Estimated by a model fitted to DFT

We ran estimated HSE06 on a Cl_C-Zr_C pair in 4H-SiC and found that its binding energy of the complex (Cl_C^+2 + Zr_C^0 → (Cl_C-Zr_C)^+2, positive = bound) is 0.55 eV.
We ran surrogate HSE06 on a C_Hf-Nb_Hf pair in m-HfO2 and found that its binding energy of the complex (C_Hf^-3 + Nb_Hf^-1 → (C_Hf-Nb_Hf)^-4, positive = bound) is 0.47 eV.
When Sn on C's site next to interstitial vanadium (V, which isn't a vacancy) in C (Fd-3m) is calculated with ML-estimated HSE06, the binding energy of the complex (Sn_C^0 + vanadium_i^+2 → (Sn_C-vanadium_i)^+2, positive = bound) is 0.66 eV.
When Mg on Al's site next to Sc on Al's site in alpha-Al2O3 (R-3c) is calculated with surrogate HSE06, the binding energy of the complex (Fermi energy at the valence band edge, positive = bound) is 0.1 eV.
We ran surrogate HSE06 on a Hf_Si-P_O pair in alpha-quartz SiO2 (P3221, No. 154) and found that its binding energy of the complex (Hf_Si^0 + P_O^+3 + h⁺ → (Hf_Si-P_O)^+4, positive = bound) is 2.87 eV.
When a N_Al-Y_Al pair in AlN is calculated with ML-estimated HSE06, the binding energy of the complex (neutral defects, positive = bound) is 0.78 eV.
We ran surrogate HSE06 on a Ba_Ga-Mg_Ga pair in monoclinic Ga2O3 and found that its binding energy of the complex (Fermi level at the host's own trapped hole's level, positive = bound) is 0.11 eV.
When In on Ge's site next to Zn on Ge's site in diamond-cubic Ge (Fd-3m) is calculated with surrogate HSE06, the binding energy of the complex (In_Ge^-1 + Zn_Ge^-2 + h⁺ → (In_Ge-Zn_Ge)^-2, positive = bound) is -0.27 eV.
We ran ML-estimated HSE06 on a Ba_Zr-C_Zr pair in monoclinic ZrO2 and found that its binding energy of the complex (Ba_Zr^-2 + C_Zr^-2 → (Ba_Zr-C_Zr)^-4, positive = bound) is 0.42 eV.
We ran ML-estimated HSE06 on a Cd_Ga-O_i pair in GaN and found that its binding energy of the complex (Cd_Ga^-1 + O_i^0 → (Cd_Ga-O_i)^-1, positive = bound) is 0.01 eV.
When a V_Si-Mn_i pair in Si is calculated with ML-HSE06, the binding energy of the complex (Fermi energy at the valence band edge, positive = bound) is 1.87 eV.
When a B_Hf-O_i pair in ordered Hf0.5Zr0.5O2 (Pc, No. 7) (ordered alloy phase) is calculated with surrogate HSE06, the binding energy of the complex (B_Hf^0 + O_i^+2 → (B_Hf-O_i)^+2, positive = bound) is 1.63 eV.
We ran ML-HSE06 on a N_As-Nb_Ga pair in GaAs and found that its binding energy of the complex (Fermi energy at the valence band edge, positive = bound) is -0.09 eV.
When a Ge_La-K_i pair in A-La2O3 is calculated with estimated HSE06, the binding energy of the complex (Ge_La^+1 + K_i^+1 → (Ge_La-K_i)^+2, positive = bound) is 0.43 eV.